At the ML-r²SCAN with hybrid band edges level, amorphous Ge0.9Sc0.1O1.42N0.35 on top of GaN (remark: a learned potential made the glass; this method failed a lab check) shows an Ec(Ge0.9Sc0.1O1.42N0.35) - Ec(GaN) of 0.85 eV.
At the ML-r²SCAN on a learned potential's paths level, migration of the O vacancy in HfCuO3 [R3c] (ion charge: -2, path: the easiest) shows a migration barrier of 0.73 eV.
At the ML-r²SCAN with hybrid band edges level, amorphous Ge0.8Ba0.2O1.8 on top of GaN (remark: a learned potential made the glass; this method failed a lab check) shows an Ec(Ge0.8Ba0.2O1.8) - Ec(GaN) of 1.11 eV.
At the ML-r²SCAN+U level, Zr3SnO8 [P2] shows an average electron effective mass of 1.35 m₀.